Q: What does ML-r2SCAN+rVV10 with HSE06 band edges give for a Rh(110)/Ge2Sb2Te5(0001) Schottky contact (remark: this method failed a lab check)?
A: The n-type barrier height is 0.16 eV.

Task: estimate the ML-r²SCAN result for Ni3Mg2Al in P4/mmm.
Answer: shear modulus of elasticity 60 GPa

Task: estimate the ML-HSE06 with spin–orbit coupling result for In0.75Al0.25As0.875Sb0.125/In0.1875Al0.4375Ga0.375Sb on ZnSe0.25Te0.75(001) (remark: this method failed a lab check).
Answer: ΔE_c (In0.1875Al0.4375Ga0.375Sb relative to In0.75Al0.25As0.875Sb0.125) 0.87 eV

Q: What does ML-r²SCAN give for a neutral missing N atom (V_N) in Ti11AlC2N7 in Cmmm (N-rich limit)?
A: The formation enthalpy is 3.13 eV.

Task: estimate the ML-r2SCAN+rVV10 with HSE06 band edges result for a NbIr3(100)/KZnF3(100) Schottky contact (remark: this method failed a lab check).
Answer: n-type barrier height 2.01 eV

Task: estimate the ML-HSE06 with spin–orbit coupling result for the In0.3125Al0.5625Ga0.125Sb/HgCdSe (31.25% Hg) heterojunction, strained to GaSb (110) (remark: this method failed a lab check).
Answer: ΔE_v (In0.3125Al0.5625Ga0.125Sb relative to Hg0.3125Cd0.6875Se) 1.12 eV

Task: estimate the ML-HSE result for KSc4Cr6O14 in P21.
Answer: estimated band gap 1.86 eV

Task: estimate the ML-r²SCAN result for a (0 1 1)-oriented CsAlGa4Ge surface in Fdd2.
Answer: surface formation energy 0.53 J/m²

Q: What does ML-r²SCAN give for a (0001)-oriented La3C2 surface in P63/mmc?
A: The workfunction is 3.17 eV.

Q: What does ML-HSE06+D3 give for ZnAl2GeSb4 in I-42m?
A: The estimated band gap is 0.77 eV.

Q: What does ML-r²SCAN give for Ba2Pt6MgSi in R-3m?
A: The estimated band gap is 0.00 eV.

Task: estimate the ML-r²SCAN result for Ba2ZnIn in Fm-3m.
Answer: enthalpy of formation -0.34 eV atom⁻¹

Task: estimate the ML-r²SCAN result for a (0 1 -1)-oriented Y8AgZr7O24 surface in P-1.
Answer: valence band maximum below the vacuum level 3.33 eV

Q: What does ML-GW (G0W0 from HSE06) give for NaYRuH6 in C2/c?
A: The estimated band gap is 4.26 eV.

Task: estimate the ML-r²SCAN result for ordered ZrAs0.25P1.75 in P63/mcm.
Answer: estimated band gap 0.00 eV

Q: What does ML-r²SCAN give for Ca2Al3Ir2Ga in Cm?
A: The bulk modulus B is 69 GPa.